Surrogate-model predictions

4H-SiC, B–Fe defect pair (B_C–Fe_Si) | ML-HSE (remark: shallow levels aren't counted) | (1-/2-) CTL above the VBM 2.58 eV
monoclinic ZrO2 (#14), Li–O defect pair (Li_i–O_i) | surrogate HSE (remark: shallow levels aren't counted) | (1+/1-) CTL above the VBM 2.15 eV